# Predictions of a model fitted to DFT for known or invented materials (not calculations)

Crystal & Space group & Method & ρλ figure of merit along the worst transport axis [×10⁻¹⁶ Ω m²] \\
\hline
Mn$_2$ZrClN & P4/mmm & ML-r2SCAN & 55 \\
YPd2In5 & Immm & ML-r2SCAN & 21.5 \\